ML estimates for possibly hypothetical materials (not first-principles results):

Compound; Symmetry; Method; Total solar absorptance of an opaque surface [%]
Hf2Zr3In5Co6; I4/m; ML-r2SCAN; 45.8